Estimated by a model fitted to DFT

When the V_Sb–B_Ga center in GaSb is calculated with ML-estimated HSE06 hybrid DFT, the pairing energy (positive = bound) for (B_Ga–V_Sb)⁺ formed from B_Ga⁰ + V_Sb⁺ is 0.02 eV.
We ran surrogate HSE06 hybrid DFT on Ba on Al's site next to Ti on Al's site in alpha-Al2O3 in R-3c and found that its pairing energy (positive = bound) for (Ba_Al–Ti_Al)²⁺ formed from Ba_Al⁺ + Ti_Al⁺ is 0.29 eV.
We ran surrogate HSE06 hybrid DFT on the Feᵢ–K_Ga center in monoclinic Ga₂O₃ and found that its pairing energy (positive = bound) for (K_Ga–Feᵢ)⁰ formed from K_Ga²⁻ + Feᵢ²⁺ is 2.17 eV.
When the Fᵢ–Br_O center in ZnO is calculated with ML-estimated HSE06 hybrid DFT, the pairing energy (positive = bound) for (Br_O–Fᵢ)⁰ formed from Br_O⁺ + Fᵢ⁻ is 0.76 eV.
When the Liᵢ–Liᵢ center in 4H-SiC in #186 is calculated with ML-estimated HSE06 hybrid DFT, the pairing energy (positive = bound) for EF at the CBM is 1.36 eV.
We ran surrogate HSE06 hybrid DFT on the Si_Hf–Na_Hf center in monoclinic HfO₂ in #14 and found that its pairing energy (positive = bound) for EF at the CBM is -0.48 eV.
When the Oᵢ–C_O center in C-type Y₂O₃ is calculated with ML-HSE06 hybrid DFT, the pairing energy (positive = bound) for EF at the CBM is -1.09 eV.
We ran ML-HSE06 hybrid DFT on the Nᵢ–I_N center in AlN and found that its pairing energy (positive = bound) for (I_N–Nᵢ)³⁻ formed from I_N⁰ + Nᵢ³⁻ is 1.53 eV.
When the Cd_Zr–Ca_Zr center in zircon-type ZrSiO₄ is calculated with ML-estimated HSE06 hybrid DFT, the pairing energy (positive = bound) for (Ca_Zr–Cd_Zr)²⁻ formed from Ca_Zr²⁻ + Cd_Zr⁰ is 0.49 eV.
We ran ML-estimated HSE06 hybrid DFT on interstitial C next to interstitial Ni in zinc-blende GaAs in F-43m and found that its pairing energy (positive = bound) for (Cᵢ–Niᵢ)⁺ formed from Cᵢ⁺ + Niᵢ⁰ is 0.67 eV.
When the Oᵢ–S_C center in cubic diamond (C) is calculated with surrogate HSE06 hybrid DFT, the pairing energy (positive = bound) for (S_C–Oᵢ)⁰ formed from S_C⁰ + Oᵢ⁰ is 4.39 eV.
We ran ML-estimated HSE06 hybrid DFT on the Feᵢ–Cᵢ center in tetragonal GeO₂ and found that its pairing energy (positive = bound) for (Cᵢ–Feᵢ)⁺ formed from Cᵢ⁰ + Feᵢ⁺ is 1.36 eV.